Properties predicted by machine learning for real and hypothetical materials

Crystal & Space group & Method & ε$_{inf}$ \\
\hline
AgPb$_2$Nb$_3$O$_{10}$ & Imm2 & ML-r²SCANh & 5.58 \\